Output of a DFT surrogate for real and hypothetical materials (not first-principles results)

Q: What does an ML model of the study of adsorption in HSE06+D4 (starting from r²SCAN's structures) give for the (0001) surface plane of Au<sub>2</sub>CdO (space group P-6m2, #187)?
A: The ΔE<sub>ads</sub>(CH<sub>3</sub>) at the HSE06-D4 level is 0.28 eV.

Q: What does ML-G0W0 with spin-orbit coupling give for Ag<sub>6</sub>Be<sub>3</sub>O<sub>8</sub>Pb<sub>3</sub>S<sub>4</sub> (space group Cmcm, #63)?
A: The estimated bandgap is 1.47 eV.

Q: What does ML-r²SCAN+rVV10 give for amorphous Si76La13Fe11 oxynitride with 48% N (remark: a learned potential made the glass)?
A: The density ρ is 3.59 g/cm^3.

Task: estimate the ML-r²SCAN+rVV10 with HSE06 band edges result for Pd(111) bonded to KBr(110).
Answer: E<sub>c</sub> − E<sub>F</sub> at the interface 2.54 eV

Task: estimate the ML-r2SCAN result for GaInTe<sub>3</sub> (space group R3m, #160).
Answer: optical dielectric constant calculated with r2SCAN 10.1

Q: What does ML-r²SCAN+rVV10 give for 1L PtS<sub>2</sub> in contact with HfN(100)?
A: The work of separation without relaxation is 2.63 J m⁻².

Q: What does ML-r²SCAN with HSE06 band edges give for F on O's site in Ba3(BO3)P (space group P63/mmc) (in the growth that favours it most) (remark: further charges may be stable)?
A: The E<sub>form</sub> (E<sub>F</sub> at midgap) is 1.26 eV.

Q: What does ML-r2SCAN give for amorphous 78SiO<sub>2</sub>–22SrO (mol%) (remark: a learned potential made the glass)?
A: The per-atom formation energy is -3.01 eV/atom.

Q: What does ML-HSE06 give for interstitial O in C20H10N4O2 (space group P-1) (remark: further charges may be stable)?
A: The donor level (+/0) above E<sub>v</sub> is 0.33 eV.

Task: estimate the ML-r2SCAN result for the (10-12) surface plane of N<sub>3</sub>Nb<sub>2</sub>Sc (space group P6<sub>3</sub>/mmc, #194).
Answer: work function φ 3.70 eV

Task: estimate the ML-r2SCAN result for amorphous Si<sub>0.35</sub>Mg<sub>0.26</sub>Ta<sub>0.25</sub>Al<sub>0.14</sub>O<sub>1.563</sub>N<sub>0.155</sub> (remark: a learned potential made the glass).
Answer: per-atom formation energy -2.78 eV/atom

Task: estimate the ML-RPBE result for the (010) surface of FeSi6 (space group C2/m).
Answer: oxygen adsorption energy calculated with the RPBE functional -0.97 eV